Output of a DFT surrogate for materials that may not exist (not simulated directly)

With ML-r2SCAN, we obtain for Cr3Ru8 (C2/m) a vl of 6.4 km s⁻¹.